Machine-learning estimates, not calculations

formula & space group & system & theory & result \\
\hline
wurtzite GaN & P63mc & C on Ga's site next to interstitial Fe & ML-hybrid DFT (HSE06) & complex binding energy for (C(Ga)-Fe(i))^{•} formed from C(Ga)^{•} + Fe(i)^{×} (energy cost of separating the pair) 1.49 eV \\
SZn & F-43m, No. 216 & Pd diffusing interstitially, zinc-blende, +1 charge state & surrogate DFT (r2SCAN) & migration barrier 0.32 eV \\